Output of a DFT surrogate for possibly hypothetical materials.

Al2BAsSe3S3 (P21/m) by ML-HSE06 -> predicted VBM–CBM gap 2.42 eV
Ag2CdGeSe2S2 (C2) by ML-HSE06 -> predicted VBM–CBM gap 1.32 eV
LiCaGaAt6 (P-31c) by ML-GW (G0W0 from r²SCAN) -> predicted VBM–CBM gap 2.41 eV
CuO4Cl10H10Br2 (P-1) by ML-HSE06 -> predicted VBM–CBM gap 2.60 eV
Ba2ZnZrSe5 (Cmc21) by ML-HSE06 -> predicted VBM–CBM gap 1.30 eV
ScIn5S4 (P-3) by ML-HSE06 -> predicted VBM–CBM gap 0.00 eV
Sr3Ca6Sb5Pt2I11 (P4/mmm) by ML-HSE06 -> predicted VBM–CBM gap 0.17 eV
Ca2TiO4 (P4122) by ML-GW (G0W0 from r²SCAN) -> predicted VBM–CBM gap 5.84 eV
RbAlBr4 (Pnma) by ML-HSE06 -> predicted VBM–CBM gap 5.57 eV
Y3Cu8In (R3m) by ML-HSE06 -> predicted VBM–CBM gap 0.00 eV
PtZn2 (Pa-3) by ML-HSE06 with spin-orbit coupling -> predicted VBM–CBM gap 0.00 eV
Mg3CdTe4 (P-43m) by ML-G0W0 with spin-orbit coupling -> predicted VBM–CBM gap 3.17 eV